1. MgAgMo₂O₈ (space group P1̄, no. 2): ML-r2SCAN largest spin magnetic moment in an atom-centered sphere 0.43 μ_B
2. Ni₂GeTe₄ (space group Pnma, no. 62): ML-r2SCAN+U largest spin magnetic moment in an atom-centered sphere 0.73 μ_B
3. K₂CoMoO₂(TeO₄)₂ (space group P4₁2₁2, no. 92): ML-r2SCAN+U largest spin magnetic moment in an atom-centered sphere 2.66 μ_B
4. Ti6CoGa2H10 (space group P-62c): ML-r2SCAN largest spin magnetic moment in an atom-centered sphere 1.07 μ_B
5. ZrRh₄Ni₅ (space group C2/m, no. 12): ML-r2SCAN largest spin magnetic moment in an atom-centered sphere 0.78 μ_B
6. CrAl₅Rh₂ (space group Pbam, no. 55): ML-r2SCAN largest spin magnetic moment in an atom-centered sphere 2.82 μ_B
7. Y₂RuSn₈ (space group P4/mmm, no. 123): ML-r2SCAN largest spin magnetic moment in an atom-centered sphere 0.40 μ_B
8. La2EuO3 (space group P-3m1): ML-r2SCAN largest spin magnetic moment in an atom-centered sphere 6.75 μ_B
9. Fe2Au3N5 (space group C2/c): ML-r2SCAN largest spin magnetic moment in an atom-centered sphere 2.89 μ_B
10. Mg₁₄PbMnO₁₆ (space group Pmmm, no. 47): ML-r2SCAN+U largest spin magnetic moment in an atom-centered sphere 4.16 μ_B
11. Mg2VCoO6 (space group Pnma): ML-r2SCAN+U largest spin magnetic moment in an atom-centered sphere 1.99 μ_B
12. Mg₁₄MnHfO₁₆ (space group R3, no. 146): ML-r2SCAN+U largest spin magnetic moment in an atom-centered sphere 4.24 μ_B
13. TaNbMnO₆ (space group P3̄1c, no. 163): ML-r2SCAN+U largest spin magnetic moment in an atom-centered sphere 4.28 μ_B
14. MgV₄Bi₂(PO₄)₆ (space group C2, no. 5): ML-r2SCAN+U largest spin magnetic moment in an atom-centered sphere 1.91 μ_B
15. K₂CaNi₅TeO₁₀ (space group R3m, no. 160): ML-r2SCAN+U largest spin magnetic moment in an atom-centered sphere 1.68 μ_B
16. Ca₂RuRh₂ (space group Immm, no. 71): ML-r2SCAN largest spin magnetic moment in an atom-centered sphere 0.46 μ_B